Rough figures, taken from calculations and perturbed at random

approximate HSE06 predicts that a nearest-neighbor pair of P in place of one Si atom and a Be_Si substitution in 4H-SiC in P63mc (remark: at or just beyond a band edge in HSE06) has a transition level below conduction band (+1/0) of 2.85 eV.
approximate HSE06 gives the Hf-on-Al substitution and C at a site normally held by Al on neighbouring sites in alpha-Al2O3 in R-3c (remark: C_Al–Hf_Al(0) has rearranged away from the named sites) an energy of the +2/0 transition above the valence band top of 4.81 eV.
approximate HSE06 predicts that substitutional P on the In sublattice next to a V_In vacancy in zinc-blende InP in F-43m (remark: P_In–v_In(+1) can rearrange into a lower defect; P_In–v_In can rearrange into a lower defect; v_In can rearrange into a lower defect) has a charge-conserving binding energy for P_In(+2) + v_In(-1) → P_In–v_In(+1) of 1.41 eV.
approximate HSE06 gives the B-on-Al substitution and Be substituting for Al side by side in wurtzite AlN a complex binding energy, B_Al(0) + Be_Al(-1) → B_Al–Be_Al(-1) of -0.12 eV.
approximate HSE06 predicts that Zn on the Si sublattice with interstitial Co as its nearest neighbour in diamond cubic Si has a fixed-charge binding energy (q = +1) of 0.69 eV.
approximate HSE06 gives Mg on Hf's site next to Sn on Hf's site in monoclinic HfO2 (remark: the host may rearrange around Mg_Hf–Sn_Hf(+1); a lower state of Mg_Hf–Sn_Hf(+1) may be missing; the host may rearrange around Mg_Hf(+1)) a reaction energy gain for Mg_Hf(+1) + Sn_Hf(0) → Mg_Hf–Sn_Hf(+1) of 0.54 eV.
approximate HSE06 predicts that Al on Zr's site next to Si on Zr's site in monoclinic ZrO2 has a ε(0/-1) above the valence band maximum of 1.24 eV.
approximate HSE06 gives the As_N-P_N complex in wurtzite GaN a ε(+1/0) − E_V of 1.01 eV.